Machine-learning estimates, not calculations

Task: estimate the surrogate HSE06 result for La on Sn's site next to Y on Sn's site in rutile SnO2 in P42/mnm.
Answer: binding energy (positive if they attract) (between neutral defects) 0.76 eV

Q: What does estimated HSE06 give for a vacancy on the Si site beside Te in place of one Si atom in 3C-SiC?
A: The binding energy (positive if they attract) (between neutral defects) is 3 eV.

Q: What does surrogate HSE06 give for the first-neighbour pair formed by La at a site normally held by Ga and one Cu atom in an interstitial position in beta-Ga2O3?
A: The association energy for La_Ga(0) + Cu_i(-1) → La_Ga–Cu_i(-1) is 0.42 eV.

Task: estimate the ML-predicted HSE06 result for the Be_W-Sn_W pair in bulk 2H-WS2.
Answer: complex binding energy for total charge 0 0.67 eV

Task: estimate the ML-predicted HSE06 result for the 1NN complex of La on the Ga sublattice with the Zn_Ga substitutional defect in wurtzite GaN.
Answer: fixed-charge binding energy for La_Ga(+1) + Zn_Ga(0) → La_Ga–Zn_Ga(+1) 0.49 eV

Q: What does ML-estimated HSE06 give for the Sr_Zn-Te_O pair in crystalline InGaZnO4, with Ga and Zn ordered in rows?
A: The stabilization energy of the pair in Sr_Zn(0) + Te_O(+4) → Sr_Zn–Te_O(+4) is 0.74 eV.

Q: What does estimated HSE06 give for the 1NN complex of an extra Cu atom between lattice sites with the Mn_i defect in monoclinic HfO2 in P21/c?
A: The binding energy (positive if they attract) (Cu_i(+1) + Mn_i(0) → Cu_i–Mn_i(+1)) is 0.47 eV.

Task: estimate the surrogate HSE06 result for a nearest-neighbor pair of substitutional Be on the C sublattice and Be on the C site in diamond (C).
Answer: binding energy (positive if they attract) (Be_C(0) + Be_C(0) → Be_C–Be_C(0)) 4.23 eV

Task: estimate the estimated HSE06 result for a complex of a vanadium interstitial and a Na interstitial in Si.
Answer: binding energy of the complex (positive means attraction) for Fermi energy at mid-gap -0.06 eV

Q: What does ML-predicted HSE06 give for a nearest-neighbor pair of lithium at a zinc site and arsenic at a zinc site in zincite (ZnO)?
A: The complex binding energy for total charge 0 is 0.63 eV.

Q: What does ML-predicted HSE06 give for a vacancy of S next to interstitial Ni in bulk 2H-MoS2?
A: The energy released by the reaction v_S(0) + Ni_i(+1) → v_S–Ni_i(+1) is 0.8 eV.

Task: estimate the ML-estimated HSE06 result for the 1NN complex of Sb on the Ge sublattice with Cl on the O sublattice in rutile GeO2.
Answer: binding energy (positive if they attract) (Cl_O(+1) + Sb_Ge(+1) + 2 e⁻ → Cl_O–Sb_Ge(0)) -0.54 eV